formula, symmetry, method, mean linear thermal expansion at 300 K [ppm/K]
rhombohedral O₂SiC, R3m, ML-r²SCAN, 5.5